ML estimates (not first-principles results)

- CdS (cadmium sulfide) in R3m, #160, Ho-on-Cd substitution: ML-hybrid DFT (HSE06) (remark: further charges may be stable; 4f levels left out) (1+/0) charge transition level above the VBM 2.15 eV
- K2WO4 (potassium tungstate) in Fddd, #70, (010) surface plane: ML-r2SCAN+rVV10 E_vac − E_VBM 6.67 eV
- EuFMoO4 in P21/c, #14, Cu interstitial, growth conditions most conducive to defect formation: ML-r2SCAN with HSE06 band edges (remark: further charges may be stable) ΔHf (EF = E_VBM + Eg/2) 0.62 eV
- HfLa3Nb8 in Pm-3m, #221: ML-DFT (r2SCAN) shear modulus of elasticity 19.8 GPa
- a-ZrO2 with a largely disordered Ni3Hf overlayer: ML-DFT (r2SCAN) (remark: a learned potential made the glass) unrelaxed W_sep 3.79 J/m2
- a-Ge9As19Te66Se6 (at.%): ML-r2SCAN with HSE06's shift (remark: a learned potential made the glass; this method failed a lab check) predicted Tauc optical gap 0.68 eV
- a-Si0.83Mg0.17O0.66N0.78: ML-r2SCAN+rVV10 (remark: a learned potential made the glass) density 2.83 g cm⁻³
- HgK2Te in P4/mmm, #123, Te on the K site: ML-hybrid DFT (HSE06) (remark: further charges may be stable) (0/1−) charge transition level above the VBM 0.99 eV
- AlxIn1−xSb (x = 0.6875)–CdxMg1−xS (x = 0.75) heterointerface, (001) orientation, at the in-plane lattice constant of GaSb: ML-HSE06 + SOC (remark: this method failed a lab check) CBO (Cd0.75Mg0.25S − Al0.6875In0.3125Sb) -0.92 eV
- InGaGeO5 in P61: ML-DFT (r2SCAN) predicted energy band gap 2.69 eV
- Na3S2Se2Si in C2, #5: ML-DFT (r2SCAN) shear modulus of elasticity 10.6 GPa
- InTe6Y3 in Cmc21, #36: ML-vdW-DF-cx formation energy -1.14 eV/atom
- F6InLu in Pmn21, #31: ML-DFT (r2SCAN) shear modulus of elasticity 39.4 GPa
- C17H12N2(11-1) slab in P-1, #2: ML-DFT (r2SCAN) surface formation energy 0.06 J/m2
- Ga2Nb(100) slab in Pnma, #62: ML-DFT (r2SCAN) work function φ 4.47 eV
- Al2InO6Ti in Pmmm, #47, temperature: 300 K: ML-DFT (r2SCAN) isotopically pure lattice thermal conductivity 10.2 W m-1 K-1
- Gd3V4Bi3O20 in P-1: ML-DFT (r2SCAN) electron effective mass m* 7.0 m0
- film of HfRu(100) on La2Hf2O7(110): ML-r2SCAN+rVV10 with HSE06 band edges (remark: this method failed a lab check) ΦBn 1.76 eV
- monoclinic samarium niobate: ML-DFT (r2SCAN) r2SCAN electronic dielectric constant 4.50
- Hf2N2S in Immm, #71, Nb-on-Hf substitution: ML-r2SCAN with HSE06 band edges (remark: further charges may be stable) (1+/0) charge transition level above the VBM 2.09 eV
- amorphous Zr0.7Si0.3O1.45N0.36 on monolayer MoS2: ML-r2SCAN with hybrid band edges (remark: a learned potential made the glass; this method failed a lab check) conduction band offset (CBO, Zr0.7Si0.3O1.45N0.36 relative to MoS2) 1.72 eV
- MgNa2Si in P-43m, #215: ML-DFT (r2SCAN) static εr 31.1
- B28C8Mg3Mn in Imm2, #44: ML-DFT (r2SCAN) hole mass 3.01 m0
- P63/mcm Nb5N6(10-10) on P-4m2 CdZnTe2(112) [zincblende (110)]: ML-r2SCAN+rVV10 (remark: this method failed a lab check) W_sep 1.61 J/m2